Surrogate-model predictions

With ML-DFT-r2SCAN, we obtain for diffusion of Al-site Sr via Al vacancies in θ-aluminum oxide (C2/m) (q = -4) a migration barrier of 3.04 eV.
Calculations on interstitial Cu (Cu(i)) diffusion in zircon-type ZrSiO4 (I41/amd) (q = 0) with ML-predicted DFT-HSE06 yield a migration barrier of 0.18 eV.
Calculations on Al on C's site next to interstitial H in 4H-SiC (P63mc) with ML-DFT-HSE06 yield an Eb (Al(C)^{+} + H(i)^{+} → (Al(C)–H(i))^{2+}, positive = bound) of 0.66 eV.
Calculations on the (W(Hf) + Nb(Hf)) complex in orthorhombic hafnia (HfO2) (Pca21) with surrogate DFT-HSE06 yield an Eb (Fermi level at the host's own trapped hole's level, positive = bound) of 0.01 eV.
With ML-estimated DFT-HSE06, we obtain for Ru on Si's site next to W on Si's site in zinc-blende SiGe (F-43m) (an ordered alloy) (remark: shallow levels aren't counted) an E_CBM - E(-/0) of 0.18 eV.
With estimated DFT-HSE06, we obtain for the (Li(i) + V(Si)) complex in sinoite (disilicon dinitride oxide) an Eb (neutral pair from neutral constituents, positive = bound) of 5.56 eV.
Calculations on the (Be(i) + N(O)) complex in bixbyite scandia with ML-estimated DFT-HSE06 yield an Eb (N(O)^{-} + Be(i)^{0} → (N(O)–Be(i))^{-}, positive = bound) of 0.46 eV.
Calculations on interstitial S (S(i)) diffusion in zinc selenide (ZnSe) (q = +1) with estimated DFT-r2SCAN yield a migration barrier of 0.63 eV.
Calculations on the (Zr(Ge) + Pd(Ge)) complex in germanium (Ge) with estimated DFT-HSE06 yield an Eb (neutral pair from neutral constituents, positive = bound) of 0.5 eV.
With ML-estimated DFT-HSE06, we obtain for the (Ta(In) + C(P)) complex in indium phosphide (InP) (remark: shallow levels aren't counted) an E(0/+) - E_VBM of 1.31 eV.
With estimated DFT-HSE06, we obtain for the (Ga(B) + As(B)) complex in cubic boron arsenide an Eb (Fermi level in the middle of the gap, positive = bound) of 0 eV.
With ML-estimated DFT-HSE06, we obtain for the (Cr(i) + Cl(As)) complex in gallium arsenide (GaAs) an Eb (Cl(As)^{2+} + Cr(i)^{+} → (Cl(As)–Cr(i))^{3+}, positive = bound) of -0.44 eV.